A fitted model's guesses for known or invented materials (not calculations)

At the ML-r2SCAN with hybrid band edges level, 4H-SiC with a Ga0.9Ba0.1O1.45 overlayer (remark: a learned potential made the glass; this method failed a lab check) shows a ΔE_c (Ga0.9Ba0.1O1.45 relative to 4H-SiC) of -0.83 eV.

At the ML-r2SCAN with hybrid band edges level, InAlAs2 with a ScYO3 overlayer (remark: a learned potential made the glass; this method failed a lab check) shows a ΔE_c (ScYO3 relative to InAlAs2) of 1.82 eV.

According to ML-r2SCAN with hybrid band edges, amorphous Ho0.9Ta0.1O1.37N0.15 on GaN (remark: a learned potential made the glass; this method failed a lab check; 4f levels left out) has a ΔE_c (Ho0.9Ta0.1O1.37N0.15 relative to GaN) of 1.42 eV.

At the ML-r2SCAN with hybrid band edges, after melting in r2SCAN level, InP with a Ti0.9Zn0.1O1.9 overlayer (remark: this method failed a lab check) shows a ΔE_c (Ti0.9Zn0.1O1.9 relative to InP) of 1.29 eV.

According to ML-r2SCAN with hybrid band edges, monolayer MoS2 with a ZrO1.45N0.36 overlayer (remark: a learned potential made the glass; this method failed a lab check) has a ΔE_c (Zr1O1.45N0.36 relative to MoS2) of 1.61 eV.

According to ML-r2SCAN with hybrid band edges, amorphous Ho2O3 on SiGe (remark: a learned potential made the glass; this method failed a lab check; 4f levels left out) has a ΔE_c (Ho2O3 relative to SiGe) of 1.87 eV.

At the ML-r2SCAN with hybrid band edges level, GaN with a La2Hf2O7 overlayer (remark: a learned potential made the glass; this method failed a lab check) shows a ΔE_c (La2Hf2O7 relative to GaN) of 1.84 eV.

At the ML-r2SCAN with hybrid band edges level, GaN with a Si0.8Al0.2O1.63N0.18 overlayer (remark: a learned potential made the glass; this method failed a lab check) shows a ΔE_c (Si0.8Al0.2O1.63N0.18 relative to GaN) of 3.79 eV.

At the ML-r2SCAN with hybrid band edges level, Si with an Al2Ba2O5 overlayer (remark: a learned potential made the glass; this method failed a lab check) shows a ΔE_c (Al2Ba2O5 relative to Si) of 1.58 eV.

According to ML-r2SCAN with hybrid band edges, Si with a GaSmO3 overlayer (remark: a learned potential made the glass; this method failed a lab check; 4f levels left out) has a ΔE_c (GaSmO3 relative to Si) of 0.91 eV.

At the ML-r2SCAN with hybrid band edges level, GaN with a ZnSrO2 overlayer (remark: a learned potential made the glass; this method failed a lab check) shows a ΔE_c (ZnSrO2 relative to GaN) of 0.45 eV.

According to ML-r2SCAN with hybrid band edges, 4H-SiC with a Zr0.7Ta0.3O2.15 overlayer (remark: a learned potential made the glass; this method failed a lab check) has a ΔE_c (Zr0.7Ta0.3O2.15 relative to 4H-SiC) of 0.31 eV.

At the ML-r2SCAN with hybrid band edges level, InP with a Nb2O5 overlayer (remark: a learned potential made the glass; this method failed a lab check) shows a ΔE_c (Nb2O5 relative to InP) of 1.23 eV.

According to ML-r2SCAN with hybrid band edges, GaN with a Tb0.7In0.3O1.5 overlayer (remark: a learned potential made the glass; this method failed a lab check; 4f levels left out) has a ΔE_c (Tb0.7In0.3O1.5 relative to GaN) of 0.02 eV.

According to ML-r2SCAN with hybrid band edges, monolayer MoS2 with a Pr0.6Lu0.4O1.5 overlayer (remark: a learned potential made the glass; this method failed a lab check; 4f levels left out) has a ΔE_c (Pr0.6Lu0.4O1.5 relative to MoS2) of 3.54 eV.

At the ML-r2SCAN with hybrid band edges level, amorphous Ti0.8P0.2O2.1 on In2AsP (remark: a learned potential made the glass; this method failed a lab check) shows a ΔE_c (Ti0.8P0.2O2.1 relative to In2AsP) of 1.89 eV.